- InGaP (25% In)/GaP interface, (001) orientation, at the in-plane lattice constant of GaAs: ML-HSE06+SOC estimated second layer's gap 1.53 eV
- In<sub>0.375</sub>Al<sub>0.375</sub>Ga<sub>0.25</sub>P<sub>0.9375</sub>Sb<sub>0.0625</sub>/Hg<sub>0.25</sub>Zn<sub>0.5</sub>Cd<sub>0.25</sub>S interface, (001) orientation, at the in-plane lattice constant of GaAs: ML-HSE06+SOC estimated second layer's gap 2.01 eV
- ZnCdSe (50% Zn)/In<sub>0.8125</sub>Al<sub>0.1875</sub>As<sub>0.875</sub>P<sub>0.125</sub> interface, (001) orientation, at the in-plane lattice constant of In<sub>0.25</sub>Ga<sub>0.75</sub>As: ML-HSE06+SOC estimated second layer's gap 0.90 eV
- ZnTe/Al0.9375Ga0.0625Sb on GaSb(110): ML-HSE06+SOC estimated second layer's gap 1.40 eV
- AlGaAs (12.5% Al)/InGaAs (25% In) interface, (001) orientation, at the in-plane lattice constant of InP: ML-HSE06+SOC estimated second layer's gap 0.616 eV
- AlP/GaAsP (50% P) interface, (001) orientation, at the in-plane lattice constant of GaAs: ML-HSE06+SOC estimated second layer's gap 1.72 eV
- ZnCdSe (43.75% Zn)/InGaAs (25% In) interface, (001) orientation, at the in-plane lattice constant of In<sub>0.375</sub>Al<sub>0.625</sub>As: ML-HSE06+SOC estimated second layer's gap 0.76 eV
- GaAsP (25% P)/Al<sub>0.25</sub>Ga<sub>0.75</sub>As<sub>0.25</sub>P<sub>0.75</sub> interface, (110) orientation, at the in-plane lattice constant of GaAs: ML-HSE06+SOC estimated second layer's gap 1.87 eV
- In<sub>0.375</sub>Ga<sub>0.625</sub>As<sub>0.25</sub>P<sub>0.75</sub>/Ge interface, (110) orientation, at the in-plane lattice constant of AlAs<sub>0.875</sub>Sb<sub>0.125</sub>: ML-HSE06+SOC estimated second layer's gap 0.479 eV
- InGaP (50% In)/In<sub>0.875</sub>Ga<sub>0.125</sub>As<sub>0.5625</sub>P<sub>0.4375</sub> interface, (001) orientation, at the in-plane lattice constant of GaAs: ML-HSE06+SOC estimated second layer's gap 0.86 eV
- Si0.46875Ge0.53125/Si0.125Ge0.84375Sn0.03125 on Ge(001): ML-HSE06+SOC estimated second layer's gap 0.78 eV
- AlAsP (93.75% P)/AlGaAs (93.75% Al) interface, (001) orientation, at the in-plane lattice constant of GaAs<sub>0.1875</sub>P<sub>0.8125</sub>: ML-HSE06+SOC estimated second layer's gap 1.64 eV
- Al0.125Ga0.875As/Al0.8125Ga0.1875As on GaAs0.1875P0.8125(001): ML-HSE06+SOC estimated second layer's gap 1.64 eV
- ZnCdS (62.5% Zn)/AlGaSb (18.75% Al) interface, (001) orientation, at the in-plane lattice constant of In<sub>0.25</sub>Ga<sub>0.75</sub>As: ML-HSE06+SOC estimated second layer's gap 0.73 eV
- GaAs/Al<sub>0.125</sub>Ga<sub>0.875</sub>As<sub>0.75</sub>Sb<sub>0.25</sub> interface, (001) orientation, at the in-plane lattice constant of GaAs: ML-HSE06+SOC estimated second layer's gap 1.12 eV
- GeSn (12.5% Sn)/SiGe (40.625% Ge) interface, (001) orientation, at the in-plane lattice constant of Si<sub>0.5</sub>Ge<sub>0.5</sub>: ML-HSE06+SOC estimated second layer's gap 0.94 eV
- MgSTe (18.75% Te)/InGaAs (68.75% In) interface, (001) orientation, at the in-plane lattice constant of In<sub>0.625</sub>Al<sub>0.375</sub>As: ML-HSE06+SOC estimated second layer's gap 0.471 eV
- InGaAs (12.5% In)/In<sub>0.4375</sub>Ga<sub>0.5625</sub>As<sub>0.3125</sub>P<sub>0.6875</sub> interface, (001) orientation, at the in-plane lattice constant of GaAs: ML-HSE06+SOC estimated second layer's gap 1.57 eV
- GaSb/InAlSb (25% In) interface, (001) orientation, at the in-plane lattice constant of In<sub>0.875</sub>Al<sub>0.125</sub>As: ML-HSE06+SOC estimated second layer's gap 1.13 eV
- In0.6875Al0.0625Ga0.25As/Al0.3125Ga0.6875As0.625Sb0.375 on InP(001): ML-HSE06+SOC estimated second layer's gap 1.08 eV
- Mg<sub>0.125</sub>Cd<sub>0.125</sub>Zn<sub>0.75</sub>O/AlGaN (43.75% Al) interface, (0001) orientation, at the in-plane lattice constant of GaN: ML-HSE06+SOC estimated second layer's gap 3.79 eV
- InGaAs (87.5% In)/In<sub>0.5</sub>Al<sub>0.0625</sub>Ga<sub>0.4375</sub>As interface, (001) orientation, at the in-plane lattice constant of GaSb: ML-HSE06+SOC estimated second layer's gap 0.342 eV
- InGaAs (43.75% In)/In<sub>0.375</sub>Al<sub>0.1875</sub>Ga<sub>0.4375</sub>Sb interface, (110) orientation, at the in-plane lattice constant of Ge: ML-HSE06+SOC estimated second layer's gap 0.355 eV
- Zn0.6875Mg0.3125Se0.8125Te0.1875/Al0.6875Ga0.3125As0.5Sb0.5 on InP(001): ML-HSE06+SOC estimated second layer's gap 1.59 eV
- ZnMgS (68.75% Zn)/CdMgSe (6.25% Cd) interface, (110) orientation, at the in-plane lattice constant of ZnSe: ML-HSE06+SOC estimated second layer's gap 3.00 eV
- GaSb/AlGaSb (62.5% Al) interface, (110) orientation, at the in-plane lattice constant of AlSb: ML-HSE06+SOC estimated second layer's gap 1.29 eV
- InAs/In0.1875Al0.8125Sb on In0.75Al0.25As(001): ML-HSE06+SOC estimated second layer's gap 1.06 eV
- CdS0.875Se0.125/MgSe on ZnSe(001): ML-HSE06+SOC estimated second layer's gap 3.25 eV
- Ge/Al0.3125Ge0.6875 on Si0.5Ge0.5(001): ML-HSE06+SOC estimated second layer's gap 1.10 eV
- InGaAs (93.75% In)/InAsSb (18.75% Sb) interface, (001) orientation, at the in-plane lattice constant of InP<sub>0.6875</sub>Sb<sub>0.3125</sub>: ML-HSE06+SOC estimated second layer's gap 0.117 eV
- In<sub>0.3125</sub>Ga<sub>0.6875</sub>As<sub>0.0625</sub>Sb<sub>0.9375</sub>/AlGaSb (93.75% Al) interface, (001) orientation, at the in-plane lattice constant of GaSb: ML-HSE06+SOC estimated second layer's gap 1.43 eV
- Al<sub>0.3125</sub>Ga<sub>0.6875</sub>As<sub>0.75</sub>P<sub>0.25</sub>/GaAs interface, (110) orientation, at the in-plane lattice constant of GaP: ML-HSE06+SOC estimated second layer's gap 1.18 eV